ML estimates for possibly hypothetical materials

## hexagonal HgBe₃Se₄ in P6₃mc
ML-DFT (r2SCAN) results
r2SCAN high-frequency relative permittivity: 6.7

## monoclinic CsRbAgAs in P2₁/m, Cs vacancy
ML-r²SCAN with HSE06 band edges results
remark: further charges may be stable
charge-state transition level (+1/0) referenced to the VBM: 0.1 eV

## Y₀.₆₉Zr₀.₂₂Ca₀.₀₉Ox glass
ML-DFT (r2SCAN) results
remark: a learned potential made the glass
DC dielectric constant: 19

## Gd3Lu13Co2O27 in P-1
ML-DFT (r2SCAN) results
conduction-band effective mass: 17 m_0

## Co(0001)/rutile-structured ZnF₂(110) stack
ML-r²SCAN+rVV10 with HSE06 band edges results
ΦBn: 1.7 eV

## Fe(110) on BN(0001) (layered boron nitride structure)
ML-r²SCAN+rVV10 results
remark: this method failed a lab check
work of separation W_sep: 0.6 J/m^2

## CeZr2N4 in C2/m, interstitial Li, in the growth that favours it most
ML-r²SCAN with HSE06 band edges results
remark: further charges may be stable
defect formation energy E^f for a mid-gap Fermi level: 0.4 eV

## Al₀.₅₁Ta₀.₃₃Sc₀.₁₆Ox glass
ML-r²SCAN+rVV10 results
remark: a learned potential made the glass
tensile modulus: 126 GPa

## triclinic Cs₂Li₂GeO₄ in P1̄, (101) slab
ML-DFT (r2SCAN) results
surface energy: 0.3 J/m^2

## cubic AsMg₂O₄ in Fd3̄m, (210) slab
ML-DFT (r2SCAN) results
surface energy: 0.8 J/m^2

## SnSi3Te4 in R3m
ML-r²SCAN+rVV10 results
mean κ_lat at 300 K with no phonon–isotope scattering (r2SCAN phonon BTE): 2.2 W m⁻¹ K⁻¹

## tetragonal SrLaPd₄ in P4̄m2
ML-DFT (r2SCAN) results
modulus of elasticity in shear: 29 GPa

## La₀.₅Bi₀.₅ScO₃/LaScO₃ heterojunction on KSbO₃(001)
an ML model of a dielectric-dependent hybrid with spin–orbit coupling results
remark: this method failed a lab check
CBO (second layer relative to the first layer): 1.4 eV

## trigonal Cs₂CaBeBr₆ in P3̄m1
ML-r²SCAN+U+rVV10 results
conduction-band effective mass: 0.4 m_0

## Nb₀.₅₅Ti₀.₃₄Ta₀.₁₁Ox glass
ML-DFT (r2SCAN) results
remark: a learned potential made the glass
DC dielectric constant: 26

## La₂O₃(0001) (P3̄m1)/InGaAs₂(100) (P4̄m2) [zincblende (110)] heterojunction
ML-r²SCAN+rVV10 with HSE06 band edges results
VBO (film relative to the substrate): -2.6 eV

## MgGaCH in R-3m, temperature: 300
ML-DFT (r2SCAN) results
mean κ_lat at 300 K with no phonon–isotope scattering (r2SCAN phonon BTE): 7 W m⁻¹ K⁻¹

## tetragonal NbMo₄Cr in P4/mmm
ML-DFT (r2SCAN) results
modulus of elasticity in shear: 109 GPa

## cubic Li₂RhAu in F4̄3m, (100) slab
ML-DFT (r2SCAN) results
surface energy: 1.1 J/m^2

## Cu2InAlTe4 in I-4, Nb on In's site
ML-DD-RSH-CAM results
remark: further charges may be stable
charge-state transition level (+1/0) referenced to the VBM: 0.3 eV

## Ag6W3O8(TeO3)4 in C2/c, F on Te's site
ML-r²SCAN with HSE06 band edges results
remark: further charges may be stable
charge-state transition level (+1/0) referenced to the VBM: 0.7 eV

## Pt₂Sn₃/H-terminated diamond(110) stack
ML-r²SCAN with HSE06 band edges results
remark: this method failed a lab check
ΦBn: 4.9 eV

## Pd/SiGe(001) stack
ML-r²SCAN with HSE06 band edges results
remark: this method failed a lab check
ΦBn: 0.8 eV

## GaN covered by a-Hf₀.₉Ca₀.₁O₁.₉
ML-r²SCAN with hybrid band edges results
remark: a learned potential made the glass; this method failed a lab check
CBO (insulator relative to the semiconductor): 1.9 eV

## FrCrH4 in P-62m
ML-r²SCAN+U and HSE06 results
static relative permittivity: 7

## orthorhombic Na₂CuAlAs₂ in Ibam, (001) slab
ML-DFT (r2SCAN) results
surface energy: 0.3 J/m^2

## cubic ordered In₀.₇₅Al₀.₂₅Sb in P4̄3m
ML-r²SCAN+rVV10 results
mean linear CTE at 300 K: 5 ×10⁻⁶ K⁻¹

## silicon tantalum titanium oxynitride glass (Si₀.₅₂Ta₀.₄Ti₀.₀₈O₁.₇₆₈N₀.₂₈₈)
ML-DFT (r2SCAN) results
remark: a learned potential made the glass
formation energy: -2.6 eV atom⁻¹

## Sm2Nb2O7 in Fd-3m, (210) surface
an ML model of the study of adsorption in HSE06 (starting from r²SCAN's structures) results
HSE06-calculated hydrogen adsorption energy ΔE_H: -0.8 eV

## monoclinic Mg₈Ba₇As₆Se₆ in Cm
ML-DFT (r2SCAN) results
bulk elastic modulus: 43 GPa

## cubic ordered Mg₀.₂₅Hg₀.₇₅Te in P4̄3m, interstitial H atom
ML-DD-RSH-CAM results
remark: further charges may be stable
charge-state transition level (+1/0) referenced to the VBM: 1.0 eV

## amorphous Ni59Ba32Ti9
ML-DFT (r2SCAN) results
remark: a learned potential made the glass
mass density ρm: 5.9 g/cc